None of the values below was calculated or measured; each is a machine-learned estimate of what the named method would yield. Some random noise has been added.

With the ML-DFT-HSE06 functional, the pair binding energy (positive = bound) for neutral pair from neutral constituents for Li on In's site next to P on O's site in bixbyite In2O3 (Ia-3) works out to 3.01 eV.
Density functional theory with ML-DFT-r2SCAN puts the energy of segregation (dopant at the optimal interface site minus dopant in the semiconductor) for a single S atom replacing Si at the interface between Mo3Ge (A15) and silicon (001) (remark: an idealized interface) at -2.4 eV.
The ML-DFT-HSE06 result for the binding energy (neutral defects, isolated defects minus complex) of the Zn-Y pair (Zn$_{\mathrm{Ge}}$–Y$_{\mathrm{Ge}}$) in zinc-blende SiGe (F-43m, ordered alloy structure) is 1.2 eV.
The binding energy (positive if they attract) (between neutral defects) obtained with ML-DFT-HSE06 for Sc on Si's site next to vanadium on Si's site in zinc-blende SiGe (F-43m, an ordered alloy) is about 1.3 eV.
Based on ML-r²SCAN+rVV10, the work of separation after relaxation for the interface between palladium (111) and molybdenum dioxide (100) containing 11.0 atoms of Mn per square nanometre (remark: this method has passed no lab check, and failed one on pairs that react) is estimated at 2.59 J m-2.
If you need the relaxed interfacial work of separation for lead (001) deposited over H at an areal density of 10.5 nm^-2 on ruthenium monosilicide (110) (remark: not checked against measurements), ML-DFT-r2SCAN gives 0.5 J m-2.
